Estimates for ideal, clean interfaces

a P6/mmm YSi2(11-20)/P2_13 PtAl(110) stack was studied in ML-predicted r2SCAN+rVV10, where its work of interfacial separation equals 2.7 J/m^2.

Within ML-predicted r2SCAN+rVV10, Fm-3m Cu(110) on Fd-3m Bi2Ru2O7(110) is found to have a work of interfacial separation of 2.2 J/m^2.